A fitted model's guesses for real and hypothetical materials (not simulated directly):

With ML-r2SCAN, we obtain for glassy PbO–HfO2 (64 mol% PbO, 36 mol% HfO2) (remark: a learned potential made the glass) an ε(0) of 21.